{"formula": "Ge/Ge0.96875Si0.03125 heterojunction, strained to Si0.6875Ge0.3125 (001)", "xc": "ML-HSE06 + SOC", "remark": "this method failed a lab check", "valence band lineup (first layer measured from the second layer) [eV]": 0.03}
{"formula": "Ge0.5Si0.5/Sn0.03125Si0.96875 heterojunction, strained to Si (001)", "xc": "ML-HSE06 + SOC", "remark": "this method failed a lab check", "valence band lineup (first layer measured from the second layer) [eV]": 0.39}
{"formula": "In0.1875Ga0.8125As0.5625P0.4375/Al0.375In0.625P heterojunction, strained to In0.9375Al0.0625P (001)", "xc": "ML-HSE06 + SOC", "remark": "this method failed a lab check", "valence band lineup (first layer measured from the second layer) [eV]": 0.53}
{"formula": "Ge0.25Si0.75/Ge0.5Si0.5 heterojunction, strained to Si0.75Ge0.25 (001)", "xc": "ML-HSE06 + SOC", "remark": "this method failed a lab check", "valence band lineup (first layer measured from the second layer) [eV]": -0.25}
{"formula": "Sn0.03125Ge0.96875/Ge heterojunction, strained to Si0.75Ge0.25 (001)", "xc": "ML-HSE06 + SOC", "remark": "this method failed a lab check", "valence band lineup (first layer measured from the second layer) [eV]": 0.07}
{"formula": "Al0.375Ga0.625As/In0.125Ga0.875As0.8125P0.1875 on GaAs(001)", "xc": "ML-HSE06 + SOC", "remark": "this method failed a lab check", "valence band lineup (first layer measured from the second layer) [eV]": -0.17}
{"formula": "MgSe0.1875S0.8125/In0.3125Al0.6875As0.3125P0.6875 heterojunction, strained to GaAs (001)", "xc": "ML-HSE06 + SOC", "remark": "this method failed a lab check", "valence band lineup (first layer measured from the second layer) [eV]": -1.79}
{"formula": "Sn0.03125Si0.96875/Sn0.09375Ge0.90625 heterojunction, strained to Si (001)", "xc": "ML-HSE06 + SOC", "remark": "this method failed a lab check", "valence band lineup (first layer measured from the second layer) [eV]": -1.13}